Within ML-DFT (r2SCAN), CuHg9P3I10 (C2) is found to have a magnetization M of 0.000 Bohr magnetons per atom. Ti6B13W3Au4 (I4/mmm) was studied in ML-DFT (r2SCAN), where its magnetization M equals 0.000 Bohr magnetons per atom. Np4BiSe3 (I4/mmm) was studied in ML-r²SCAN+rVV10, where its magnetization M equals 1.745 Bohr magnetons per atom. Hf2TiGe3 (Pnma) was studied in ML-DFT (r2SCAN), where its magnetization M equals 0.000 Bohr magnetons per atom. Y6GaSi2 (P-62m) was studied in ML-r²SCAN+rVV10, where its magnetization M equals 0.521 Bohr magnetons per atom. Au2SrMn (Immm) was studied in ML-DFT (r2SCAN), where its magnetization M equals 0.000 Bohr magnetons per atom. Within ML-hybrid DFT (HSE06), RbCsNb2Te2O12 (P312) is found to have a magnetization M of 0.000 Bohr magnetons per atom. Zr4SiB5 (Cmcm) was studied in ML-DFT (r2SCAN), where its magnetization M equals 0.000 Bohr magnetons per atom. TaNiB3 (Cmcm) was studied in ML-DFT (r2SCAN), where its magnetization M equals 0.000 Bohr magnetons per atom. Ca2BeAs2 (P3m1) was studied in ML-DFT (r2SCAN), where its magnetization M equals 0.000 Bohr magnetons per atom. Within ML-r²SCAN+rVV10, RbAuH2 (I4/mcm) is found to have a magnetization M of 0.000 Bohr magnetons per atom. HfRh2Si2 (I4/mmm) was studied in ML-DFT (r2SCAN), where its magnetization M equals 0.000 Bohr magnetons per atom.